Compound; Symmetry; Case; Functional; Remark; Result
amorphous Hf83Mg12Pd5 oxide; -; -; ML-r²SCAN; a learned potential made the glass; static relative permittivity 18.8
RbCr(SO4)2; P-3; (11-22) surface, from the bulk band edges; ML-HSE; -; ionization potential (IP) 8.53 eV